tetragonal Ca3LaMnCo7N5 (P4/mmm, No. 123)
functional: ML-r²SCAN
hydrostatic bulk modulus: 118 GPa

rhombohedral Ba2CaAl2O6 (R-3m, No. 166)
functional: ML-r²SCAN
electron density of states mass: 0.49 m_e